Mg$_{2}$AlO$_{2}$P (Cmc2$_{1}$, no. 36), Va$_\text{P}^{0}$, at the P-rich extreme by ML-DFT (r2SCAN) -> formation energy 4.35 eV
Si$_{8}$OGe$_{3}$ (Cmmm, no. 65), Va$_\text{Ge}^{0}$, at the Ge-rich extreme by ML-DFT (r2SCAN) -> formation energy 2.73 eV
MgTaCoIr (F-43m), neutral Ir vacancy, Ir-rich by ML-DFT (r2SCAN) -> formation energy 3.35 eV
LaNbO (P$\bar{1}$, no. 2), Va$_\text{Nb}^{0}$, at the Nb-rich extreme by ML-DFT (r2SCAN) -> formation energy 1.55 eV
MoSeS (R3m), neutral S vacancy, S-rich by ML-r²SCAN+rVV10 -> formation energy 3.25 eV
Zr$_{2}$TiN$_{4}$ (C2, no. 5), Va$_\text{N}^{0}$, at the N-rich extreme by ML-DFT-PBEsol -> formation energy 1.65 eV
Mg$_{2}$MnIrO$_{6}$ (R3, no. 146), Va$_\text{O}^{0}$, at the O-rich extreme by ML-DFT (r2SCAN) -> formation energy 3.58 eV
Nb$_{2}$NiCu$_{3}$ (Cm, no. 8), Va$_\text{Ni}^{0}$, at the Ni-rich extreme by ML-DFT (r2SCAN) -> formation energy 1.98 eV
Ni$_{16}$MnSn$_{15}$O$_{48}$ (R3, no. 146), Va$_\text{Mn}^{0}$, at the Mn-rich extreme by ML-r²SCAN+U -> formation energy 10.08 eV
NaZr$_{2}$N$_{3}$ (I4/mmm, no. 139), Va$_\text{N}^{0}$, at the N-rich extreme by ML-DFT (r2SCAN) -> formation energy 3.37 eV
Mg$_{6}$N$_{5}$ (C2/m, no. 12), Va$_\text{N}^{0}$, at the N-rich extreme by ML-DFT (r2SCAN) -> formation energy -0.20 eV
Cs$_{2}$Cd$_{3}$Te$_{4}$ (Ibam, no. 72), Va$_\text{Te}^{0}$, at the Te-rich extreme by ML-r²SCAN+rVV10 -> formation energy 2.38 eV
In2Ga (P-62c), neutral In vacancy, In-rich by ML-DFT (r2SCAN) -> formation energy 0.14 eV
InGe$_{3}$N$_{3}$ (P6$_{3}$mc, no. 186), Va$_\text{N}^{0}$, at the N-rich extreme by ML-DFT (r2SCAN) -> formation energy 1.33 eV
TiPtO$_{4}$ (Cmmm, no. 65), Va$_\text{Ti}^{0}$, at the Ti-rich extreme by ML-DFT (r2SCAN) -> formation energy 12.34 eV
Ta$_{5}$Si (Cmmm, no. 65), Va$_\text{Si}^{0}$, at the Si-rich extreme by ML-DFT (r2SCAN) -> formation energy 3.28 eV
Sc$_{4}$TiN$_{5}$ (C2/m, no. 12), Va$_\text{N}^{0}$, at the N-rich extreme by ML-DFT (r2SCAN) -> formation energy 3.87 eV
InSb (P6$_{3}$mc, no. 186), Va$_\text{In}^{0}$, at the In-rich extreme by ML-r²SCAN+rVV10 -> formation energy 2.38 eV
Zn2UO4 (I-42d), neutral U vacancy, U-rich by ML-DFT (r2SCAN) -> formation energy 8.33 eV
TaTi$_{2}$N$_{2}$ (R$\bar{3}$m, no. 166), Va$_\text{N}^{0}$, at the N-rich extreme by ML-DFT (r2SCAN) -> formation energy 3.33 eV
Cu$_{2}$ZrO$_{3}$ (Cm, no. 8), Va$_\text{O}^{0}$, at the O-rich extreme by ML-r²SCAN+rVV10 -> formation energy 4.44 eV
Hf$_{2}$Cu$_{3}$Au (P4mm, no. 99), Va$_\text{Hf}^{0}$, at the Hf-rich extreme by ML-DFT (r2SCAN) -> formation energy 2.19 eV
Y$_{6}$BS$_{5}$ (C2/m, no. 12), Va$_\text{S}^{0}$, at the S-rich extreme by ML-r²SCAN+rVV10 -> formation energy 5.06 eV
SrTiCuIrS$_{5}$ (Cmcm, no. 63), Va$_\text{S}^{0}$, at the S-rich extreme by ML-DFT (r2SCAN) -> formation energy 2.05 eV
Nb$_{5}$Ru$_{4}$B (P2/m, no. 10), Va$_\text{Nb}^{0}$, at the Nb-rich extreme by ML-DFT (r2SCAN) -> formation energy 2.00 eV
Pr$_{4}$VRe$_{2}$O$_{14}$ (C2/m, no. 12), Va$_\text{Re}^{0}$, at the Re-rich extreme by ML-DFT (r2SCAN) -> formation energy 4.86 eV
Ga$_{5}$Sb$_{5}$As$_{2}$C$_{6}$ (C2/m, no. 12), Va$_\text{As}^{0}$, at the As-rich extreme by ML-r²SCAN+rVV10 -> formation energy 2.59 eV
CoNiGa3 (P3m1), neutral Co vacancy, Co-rich by ML-DFT (r2SCAN) -> formation energy 0.33 eV
Y$_{5}$Pd$_{4}$Cu (P4/mmm, no. 123), Va$_\text{Pd}^{0}$, at the Pd-rich extreme by ML-DFT (r2SCAN) -> formation energy 1.93 eV
Ga3GeCN3 (P3m1), neutral N vacancy, N-rich by ML-DFT (r2SCAN) -> formation energy 3.33 eV
Ni$_{4}$Zn$_{2}$N (Cmmm, no. 65), Va$_\text{N}^{0}$, at the N-rich extreme by ML-DFT (r2SCAN) -> formation energy 0.61 eV
LuNbO$_{4}$ (P2/c, no. 13), Va$_\text{O}^{0}$, at the O-rich extreme by ML-DFT (r2SCAN) -> formation energy 5.93 eV